A fitted model's guesses for materials that may not exist (not calculations)

β-In0.25Ga1.75O3/β-Al1.5Ga0.5O3 on β-Ga2O3(001)
functional: an ML model of a dielectric-dependent hybrid with spin–orbit coupling
remark: this method failed a lab check
hole barrier from the first layer into the second: 0.3 eV